Surrogate-model predictions

According to ML-r2SCAN, Br migration by the interstitial mechanism in Sc2O3 (Ia-3) (bixbyite, charge +3) has a migration barrier of 1.95 eV.

According to ML-r2SCAN, migration of the Br interstitial in cuprite Cu2O (1- charge state) has a migration barrier of 0.24 eV.

At the estimated r2SCAN level, migration of the P interstitial in zinc-blende AlAs (1- charge state) shows a migration barrier of 0.89 eV.

According to surrogate r2SCAN, Nb migration by the vacancy mechanism in CdTe (F-43m) (zinc-blende, on Cd's site, paired with a vacancy of Cd, charge +1) has a migration barrier of 1.54 eV.

At the estimated HSE06 level, V_As-mediated O_As diffusion in zinc-blende GaAs (2- charge state) shows a migration barrier of 2.65 eV.

At the ML-HSE06 level, migration of the S interstitial in rhombohedral LiTaO3 (neutral charge state) shows a migration barrier of 0.81 eV.

According to estimated r2SCAN, V_C-mediated I_C diffusion in diamond-cubic C (1+ charge state) has a migration barrier of 10.33 eV.

According to surrogate r2SCAN, Cd migration by the vacancy mechanism in Al2O3 (R-3c) (corundum, on Al's site, paired with a vacancy of Al, charge -4) has a migration barrier of 2.49 eV.

At the estimated r2SCAN level, Zr migration by the interstitial mechanism in ZnO (P63mc) (wurtzite, charge +2) shows a migration barrier of 1.05 eV.

According to surrogate r2SCAN, migration of the La interstitial in garnet Y3Al5O12 (3+ charge state) has a migration barrier of 1.79 eV.

At the surrogate r2SCAN level, migration of the Pd interstitial in α-quartz GeO2 (3+ charge state) shows a migration barrier of 0.77 eV.

At the surrogate HSE06 level, migration of the Ru interstitial in wurtzite GaN (3+ charge state) shows a migration barrier of 1.86 eV.